| Compound | Theory | Remark | ΔEv (first layer relative to the second layer) [eV] |
|---|---|---|---|
| Cd0.75Mg0.25Se/Hg0.6875Zn0.3125S0.375Te0.625 on GaSb(110) | ML-HSE06 with spin–orbit coupling | this method failed a lab check | -0.98 |
| Ge/InₓGa₁₋ₓAs (x = 0.25) interface, pseudomorphic on GaAs(001) | ML-HSE06 with spin–orbit coupling | this method failed a lab check | 0.44 |
| InₓGa₁₋ₓAs (x = 0.375)/In₀.₃₇₅Al₀.₆₂₅As₀.₅Sb₀.₅ interface, pseudomorphic on GaSb(001) | ML-HSE06 with spin–orbit coupling | this method failed a lab check | 0.14 |
| InₓGa₁₋ₓAs (x = 0.6875)/Zn₀.₇₅Cd₀.₂₅S₀.₅Te₀.₅ interface, pseudomorphic on CdS(110) | ML-HSE06 with spin–orbit coupling | this method failed a lab check | 0.58 |
| In0.1875Ga0.8125As0.5625P0.4375/InAs0.125P0.875 on AlAs0.375Sb0.625(001) | ML-HSE06 with spin–orbit coupling | this method failed a lab check | 0.41 |
| Al₀.₂₅Ga₀.₇₅As₀.₉₃₇₅P₀.₀₆₂₅/Si₁₋ₓGeₓ (x = 0.09375) interface, pseudomorphic on AlAs(001) | ML-HSE06 with spin–orbit coupling | this method failed a lab check | -0.12 |
| Zn0.875Cd0.125Se/Zn0.75Mg0.25Se0.9375Te0.0625 on Zn0.75Cd0.25Se(001) | ML-HSE06 with spin–orbit coupling | this method failed a lab check | 0.07 |
| InₓAl₁₋ₓP (x = 0.25)/Si₁₋ₓGeₓ (x = 0.8125) interface, pseudomorphic on Si₀.₆₂₅Ge₀.₃₇₅(001) | ML-HSE06 with spin–orbit coupling | this method failed a lab check | -1.33 |
| Si₁₋ₓGeₓ (x = 0.96875)/GaAs interface, pseudomorphic on Al₀.₆₈₇₅Ga₀.₃₁₂₅P(110) | ML-HSE06 with spin–orbit coupling | this method failed a lab check | 0.62 |
| MgS0.875Se0.125/In0.5Ga0.5P on InP(001) | ML-HSE06 with spin–orbit coupling | this method failed a lab check | -1.76 |
| InₓGa₁₋ₓSb (x = 0.5)/AlSb interface, pseudomorphic on ZnTe(001) | ML-HSE06 with spin–orbit coupling | this method failed a lab check | 0.59 |
| ZnS0.4375Te0.5625/Hg0.4375Mg0.5625S0.8125Se0.1875 on In0.25Ga0.75As(110) | ML-HSE06 with spin–orbit coupling | this method failed a lab check | 0.96 |